ML-r²SCAN predicts that Y<sub>2</sub>Pt<sub>9</sub>Ge<sub>3</sub> (space group C2/c, No. 15) has a shear modulus of 52 GPa.
ML-r²SCAN gives Cr<sub>3</sub>MnNi<sub>12</sub> (space group P4/mmm, No. 123) a shear modulus of 105 GPa.
ML-r²SCAN gives YRh4Zn8 (space group I4/mmm) a shear modulus of 53 GPa.
ML-r²SCAN predicts that Ca<sub>2</sub>CuAl<sub>2</sub>Sb<sub>3</sub> (space group P3m1, No. 156) has a shear modulus of 31.2 GPa.
ML-r²SCAN+U gives Sr<sub>5</sub>GdCuMg<sub>5</sub>O<sub>12</sub> (space group P2<sub>1</sub>/m, No. 11) a shear modulus of 66 GPa.
ML-r²SCAN gives Ca<sub>5</sub>La<sub>2</sub>Cr<sub>2</sub>Co<sub>2</sub>N<sub>6</sub> (space group R3m, No. 160) a shear modulus of 37.4 GPa.
ML-r²SCAN predicts that Zr<sub>8</sub>C<sub>2</sub>N<sub>3</sub> (space group C2/m, No. 12) has a shear modulus of 98 GPa.
ML-r²SCAN gives Rb6W2O9 (space group I4/m) a shear modulus of 8.8 GPa.
ML-r²SCAN predicts that Zn<sub>3</sub>CuNi<sub>2</sub>Sn<sub>2</sub> (space group C2/m, No. 12) has a shear modulus of 43.6 GPa.
ML-r²SCAN predicts that NbFe<sub>2</sub>AlC<sub>2</sub> (space group P6<sub>3</sub>/mmc, No. 194) has a shear modulus of 100 GPa.
ML-r²SCAN+U predicts that Na<sub>2</sub>Mn<sub>9</sub>GeO<sub>12</sub> (space group P3m1, No. 156) has a shear modulus of 29.4 GPa.
ML-r²SCAN gives Nb<sub>2</sub>ReN<sub>3</sub> (space group P-62m, No. 189) a shear modulus of 194 GPa.
ML-r²SCAN predicts that VMnB<sub>2</sub> (space group P2<sub>1</sub>/m, No. 11) has a shear modulus of 215 GPa.
ML-r²SCAN predicts that ZrNbSn (space group I4/mmm, No. 139) has a shear modulus of 41.5 GPa.
ML-r²SCAN predicts that Cu<sub>5</sub>AuGe (space group Cmmm, No. 65) has a shear modulus of 40.3 GPa.
ML-r²SCAN gives Hf<sub>6</sub>LiNb<sub>2</sub> (space group P-62m, No. 189) a shear modulus of 44.7 GPa.